Machine-learning estimates for known or invented materials (not calculations).

Rh(111) on S-ended Ti2SC(0001) (211 MAX structure) | ML-r²SCAN+rVV10 (remark: this method failed a lab check) | reversible work per unit area to separate the interface into two free surfaces: 2.45 J/m²
RuAl(110) coating on B-type pentoxide-type Nb2O5(111) | ML-r²SCAN+rVV10 (remark: this method failed a lab check) | reversible work per unit area to separate the interface into two free surfaces: 1.38 J/m²
Na(110) coating on aluminium diboride-type YB2(10−11) | ML-r²SCAN+rVV10 (remark: this method failed a lab check) | reversible work per unit area to separate the interface into two free surfaces: 0.98 J/m²
Pt(111) coating on TaN-terminated ε-Fe2N-type Ta2N(−12−11) | ML-r²SCAN+rVV10 (remark: this method failed a lab check) | reversible work per unit area to separate the interface into two free surfaces: 5.07 J/m²